Machine-learning estimates, not calculations

wurtzite GaN [#186], Sb_{Ga}-Sn_{Ga} pair by ML-predicted DFT-HSE06 → E_bind for neutral defects (isolated defects minus complex) -0.35 eV